# Learned estimates of DFT results for known or invented materials

Within ML-HSE06, NaSrSnHg$_3$Te$_{12}$ (space group Pm) is found to have a predicted band gap of 0.0 eV.
Within ML-HSE06, Ni$_2$TaTe$_3$ (space group P2$_1$/m) is found to have a predicted band gap of 0.0 eV.
V2ZnSiAu2S6 (space group P1) was studied in ML-r²SCAN+rVV10 (remark: without LO-TO splitting), where its highest zone-center phonon frequency equals 520 cm⁻¹.
Within ML-r²SCAN+rVV10, bilayer V5As2Se4 (remark: this method failed a lab check) is found to have a work of separation of 0.38 J/m².